At the ML-r²SCAN+rVV10 level, amorphous Cr76H24 (ρ = 2.223 g/cm³) (remark: a learned potential made the glass) shows a formation energy of 0.4 eV/atom.